Surrogate-model predictions

At the estimated HSE06 level, interstitial potassium complexed with aluminum-site zinc in 2H-AlN shows an Eb (> 0 is attractive) for neutral pair from neutral constituents of 5.56 eV.
According to ML-estimated HSE06, In on Al's site next to Zr on Al's site in alpha-Al2O3 (space group R-3c) has an Eb (> 0 is attractive) for (In_Al–Zr_Al)⁰ from In_Al⁰ + Zr_Al⁰ of 0.21 eV.